Approximate values from a learned model for real and hypothetical materials (not first-principles results).

| crystal | space group | functional | average electron effective mass [m_e] |
|---|---|---|---|
| Na$_3$Mg$_5$GeSb$_3$ | R3m | ML-r²SCAN | 0.31 |